Output of a DFT surrogate for materials that may not exist

ZrS₃ (space group P2₁/m), Cl atom occupying a S lattice site, in the growth that favours it most | ML-r²SCAN+rVV10 with HSE06 band edges (remark: further charges may be stable) | formation energy with Fermi level in mid gap 0.47 eV
O-terminated diamond(001) with a La₅Si₃ overlayer | ML-DFT-r2SCAN | interface energy -5.09 J/m²